Estimates, from a fitted model

Columns: ML-estimated Debye temperature θ_D [K]; ML-estimated polycrystalline bulk modulus [GPa]
Ta0.7Fe1.3P: 450 217
NiInY: 260 87
InTe₃Rh₃: 220 88
V₃Zn₂Ge: 470 145
Y₀.₈₁Sm₀.₁₉: 210 39.2
Ni₀.₉Zr₀.₁: 410 183
Sn₅CoLu: 240 79
V₁.₂Ru₀.₈: 440 245